Machine-learning estimates, not calculations

Task: estimate the surrogate r2SCAN+rVV10 result for the cubic Fe4N(100)/hexagonal Ti2GaC(0001) interface.
Answer: ideal work of separation (W_sep) 4.79 J/m2

Q: What does surrogate r2SCAN+rVV10 give for Cd(0001) on top of ZrN(001) (remark: this method has passed no lab check, and failed one on pairs that react)?
A: The separation work is 1.34 J/m2.

Q: What does surrogate r2SCAN+rVV10 give for Cmcm ScSi(010) on P21/c XeF4(10-2) (remark: this method failed a lab check: work of separation)?
A: The ideal work of separation (W_sep) is 8.03 J/m2.

Q: What does surrogate r2SCAN+rVV10 give for the D03 Fe3Si(110)/tetragonal Cu2ZnGeSe4(101) interface (remark: this method failed a lab check: work of separation)?
A: The ideal work of separation (W_sep) is 2.09 J/m2.

Task: estimate the surrogate r2SCAN+rVV10 result for Pb(001) on LaInO3(010) (orthorhombic perovskite structure) (remark: this method failed a lab check: a work of adhesion's change between two substrates).
Answer: separation work 1.76 J/m2

Task: estimate the surrogate r2SCAN+rVV10 result for F-43m AlAs(100) on Pm-3m CsPbBr3(100).
Answer: ideal work of separation (W_sep) 1.01 J/m2

Q: What does surrogate r2SCAN+rVV10 give for Fm-3m YH2(111) on F-43m CuCl(110) (remark: this method failed a lab check: work of separation)?
A: The ideal work of separation (W_sep) is 1.25 J/m2.

Task: estimate the surrogate r2SCAN+rVV10 result for the tetragonal NbAs(103)/hexagonal PbI2(0001) interface (remark: this method failed a lab check: work of separation).
Answer: ideal work of separation (W_sep) 0.31 J/m2